Estimates, from a fitted model

ML-estimated band gap [electron volts]
C4Cl3O9Pd = 2.42
BaCa2O6Te = 4.18
Ca0.8Sr0.2MoO4 = 4.39
Bi1.72Sb0.28YO4Cl = 2.31
Mg3Bi1.4925Sb0.4975Se0.002Te0.008 (#164) = 0.18
Ge3Ir4Nd4O17Sr9 = 1.92
AsCd2InSe5 = 1.83
Bi2MgS4 = 1.22
Y0.98Zn0.96Ba0.04O3 = 3.78
Cd4Ge4Rb10Se17 = 2.29
Ba0.9Sr0.1F2 = 10.28
HoSc0.12V1.88BiO8 (#141) = 2.73
Bi2Br2O11S = 3.92
Mg2.1Zn0.9N2 = 2.12
CuGa0.6In0.4Te2 = 1.15
Cu3NbS3.3Se0.7 = 2.43
MgY2HfO6 = 5.91
BaZrSe1.5S1.5 = 1.44
AsBr3O2Sn2 = 2.49
CeS2O8 = 3.44
C7.25Na0.75H6S2 = 2.84
N2O11Rh2Se = 2.50
Sr2SmTaO6 = 4.44
ordered Mg0.5Cd0.5S = 3.52